In place of calculations or measurements, all entries below give a machine-learned model's estimate of what the named method would yield. Some random noise has been added.

[ML-HSE06] The pair stabilization energy (energy saved by combining two neutral defects into a neutral complex) for the first-neighbour pair formed by a single Au atom replacing Ti and an interstitial Pd atom in anatase TiO2 is 3.2 eV.
In this work, the work of separation after relaxation for Sr(001) on Ti-ended TiB2(0001) (aluminium diboride structure) with a sheet density of 1.2e15 N atoms per cm² where the two meet (remark: not checked against measurements) at the ML-r2SCAN level is 2.4 J/m².
For the binding energy (cost of moving the two defects far apart, all species neutral) of germanium with an extra Au atom between lattice sites sitting right next to a substitutional Se atom, ML-HSE06 yields 1.2 eV.
Note on a pair of adjacent defects in SnO2 (P42/mnm) comprising one Sc atom in an interstitial position and the C_O substitutional defect: complex binding energy (sum of the two neutral formation energies minus that of the neutral pair) with ML-HSE06 is about 2.7 eV.
At the ML-HSE06 level, the pairwise binding energy for a defect pair in SiGe, ordered as zinc blende (the real alloy is random) with the Zr interstitial next to Y at a site normally held by Ge (remark: all defects neutral) is about 2.46 eV.
We consider the Al interstitial at the boundary between Si(001) and a film of amorphous SnO2 (remark: an idealized interface; a learned potential made the glass), for which the ML-r2SCAN interfacial segregation energy is about -5.41 eV.
For Pd(111) on Pt-ended delafossite-type PtCoO2(0001) with 0.43 ML of O between them (remark: not checked against measurements), the work of separation (relaxed, with the impurity staying on whichever surface gives the lower energy) expected from ML-r2SCAN is 2.6 J/m2.
The interface segregation energy for the Yb3Ge5/Ge(001) heterointerface hosting B at a site normally held by Ge (remark: an idealized interface), according to ML-r2SCAN, is -0.6 eV.
The ML-HSE06 data give the pair stabilization energy (energy saved by combining two neutral defects into a neutral complex) for the C_Si substitutional defect paired with the vanadium interstitial at nearest-neighbour distance in silicon as 0.21 eV.
For Sc at a site normally held by Mg in the first coordination shell of the La-on-Mg substitution in rock-salt MgO, the neutral-pair binding energy expected from ML-HSE06 is about 0.48 eV.
This section concerns one Cl atom in place of a host S atom immediately neighbouring F at a site normally held by S in ZnS (remark: all defects neutral), whose pairwise binding energy in ML-HSE06 is about 0.50 eV.
The predicted segregation energy (final minus initial energy as the dopant leaves the semiconductor interior for the best interface site) for Ga occupying one Ge site at the interface of Ge(110) with an overlayer of VNi3 (relaxed from COD 1537762) (remark: an idealized interface), using ML-r2SCAN, is -0.3 eV.
For Pb(001) bonded to anti-rutile-type Ti2N(111) with F impurities at 1.0e15 cm⁻² in between (remark: not checked against measurements), ML-r2SCAN gives the relaxed film-substrate work of separation as 0.4 J/m².
ML-HSE06 puts the association energy (energy released on pairing, with all species neutral) for the first-neighbour pair formed by one Au atom in place of a host Ga atom and the Ga monovacancy in InGaAs2 at 0.5 eV.
Entry for Sb substituting for O and a single Cr interstitial in adjacent positions in the cuprite Cu2O lattice: ML-HSE06 pair stabilization energy (energy saved by combining two neutral defects into a neutral complex) = about 2.19 eV.
Estimated complex binding energy (sum of the two neutral formation energies minus that of the neutral pair) for a pair of adjacent defects in rhombohedral LaAlO3 comprising vanadium substituting for Al and interstitial Ti (ML-HSE06): about 1.45 eV.
